# Machine-learning estimates for possibly hypothetical materials (not simulated directly)

Calculations on SrAgAuGeS4 [C2] with ML-r2SCAN+rVV10 and r2SCAN yield a Fröhlich coupling constant α for holes of 1.41.
With ML-r²SCAN, we obtain for Zn2BeWN4 [Pmn21] a Fröhlich coupling constant α for holes of 1.26.
With ML-r²SCAN, we obtain for chalcopyrite BeGeN2 a Fröhlich coupling constant α for holes of 1.11.
With ML-r²SCAN, we obtain for Ca3Zr6Ti2CdO20 [P1] a Fröhlich coupling constant α for holes of 5.9.